Surrogate-model predictions

According to ML-estimated HSE06, the In_B-Y_B complex in cubic BAs has a binding energy (Fermi level at the conduction band's bottom) of -0.08 eV. At the surrogate HSE06 level, a complex of Fe at an Al site and Mo in place of one Al atom in alpha-Al2O3 in R-3c shows a binding energy (positive if they attract) (Fe_Al(-2) + Mo_Al(-1) → Fe_Al–Mo_Al(-3)) of 0.2 eV. According to ML-predicted HSE06, a Nb atom occupying a Hf site paired with interstitial Li in ferroelectric orthorhombic HfO2 has a pair binding energy (Nb_Hf(-1) + Li_i(+1) → Nb_Hf–Li_i(0)) of 0.5 eV. According to estimated HSE06, the first-neighbour pair formed by a single B atom replacing Ga and the Ge_Ga substitutional defect in CuAu-I ordered InGaAs2 in P-4m2 (an ordered alloy) has a binding energy (Fermi level at mid-gap) of -0.03 eV. At the ML-estimated HSE06 level, Nb occupying one Si site as a nearest neighbour of Mg on the Hf sublattice in hafnon, HfSiO4 shows a fixed-charge binding energy (q = +1) of 0.54 eV. At the estimated HSE06 level, Ga substituting for Zr and Cu at a site normally held by Zr on neighbouring sites in HfZrO4 in Pc (an ordered alloy) shows a binding energy of the pair in charge state 0 of 0.98 eV. At the ML-predicted HSE06 level, the Ba_Sc substitutional defect and an interstitial Sc atom on neighbouring sites in cubic Sc2O3 in Ia-3 shows a defect-pair binding energy for Ba_Sc(-1) + Sc_i(+3) → Ba_Sc–Sc_i(+2) of 1.29 eV. At the ML-HSE06 level, Ge on Ga's site next to interstitial Co in wurtzite GaN shows a pair binding energy at total charge +3 of -1.15 eV. According to ML-estimated HSE06, an Al_Si substitution paired with Zn replacing a Si atom in diamond cubic Si in Fd-3m has a charge-neutral pair binding energy of 1.17 eV. According to ML-HSE06, the N_O-Sn_Sr pair in tetragonal SrTiO3 has a binding energy (Fermi level at the host's own trapped hole's level) of -0.17 eV. At the ML-estimated HSE06 level, the nearest-neighbour pair of the Nb-on-Al substitution and the V_As defect in zinc-blende AlAs shows a defect-pair binding energy for Nb_Al(+2) + v_As(+1) → Nb_Al–v_As(+3) of 0.02 eV. According to surrogate HSE06, a nearest-neighbor pair of a Li interstitial and a V_In vacancy in bixbyite In2O3 in Ia-3 has a binding energy (positive if they attract) (v_In(0) + Li_i(+1) → v_In–Li_i(+1)) of 0.95 eV. At the surrogate HSE06 level, the nearest-neighbour pair of one B atom in place of a host N atom and one Cr atom in an interstitial position in bulk hexagonal BN shows a complex binding energy for total charge 0 of 4.03 eV. At the ML-predicted HSE06 level, the nearest-neighbour configuration of interstitial H and an extra N atom between lattice sites in zinc-blende InP in F-43m shows a neutral complex dissociation energy of 2.3 eV. At the ML-predicted HSE06 level, the 1NN complex of an interstitial Na atom with the Mg_Al substitutional defect in wurtzite AlN in P63mc shows a fixed-charge binding energy (q = 0) of 0.78 eV. At the estimated HSE06 level, the 1NN complex of the Li interstitial with one N atom in an interstitial position in alpha-quartz SiO2 in P3221 shows a fixed-charge binding energy for Li_i(+1) + N_i(-1) → Li_i–N_i(0) of 1.95 eV. At the surrogate HSE06 level, Na on Cd's site next to Ti on Cd's site in zinc-blende CdTe shows a binding energy of the neutral pair of 1.19 eV. At the estimated HSE06 level, C occupying one O site adjacent to the Se_O substitutional defect in monoclinic ZrO2 shows a binding energy, neutral complex from neutral partners of 1.3 eV. According to estimated HSE06, substitutional tantalum on the indium sublattice paired with an extra, interstitial manganese atom in InGaZnO4 in P2/m (an ordered alloy) has a fixed-charge binding energy (q = +2) of 0.15 eV. At the ML-HSE06 level, the P_Si-Fe_i pair in 4H-SiC in P63mc shows a binding energy for E_F pinned at mid-gap of -0.47 eV. At the ML-estimated HSE06 level, Zn occupying one Ge site in the first coordination shell of a single C atom replacing Si in SiGe, ordered as zinc blende (the real alloy is random) shows a complex binding energy, C_Si(0) + Zn_Ge(-2) → C_Si–Zn_Ge(-2) of 0.3 eV. According to estimated HSE06, Be on Si's site next to a vacancy of Si in zircon-type ZrSiO4 has a binding energy (positive if they attract) (Be_Si(-1) + v_Si(0) → Be_Si–v_Si(-1)) of 0.91 eV. According to ML-estimated HSE06, an Y atom occupying a Ga site beside a Sn atom occupying a Ga site in monoclinic Ga2O3 has a pair binding energy for a Fermi level at the conduction band's bottom of -0.03 eV. According to ML-predicted HSE06, N on O's site next to P on Sn's site in rutile SnO2 in P42/mnm has a binding energy (Fermi level at mid-gap) of 0.31 eV.